# Estimates from a network trained on simulations

Crystal	Symmetry	Functional	Estimated band gap [eV]
monoclinic Sc2ZnMnO6	C2/m, monoclinic	ML-HSE06	3.76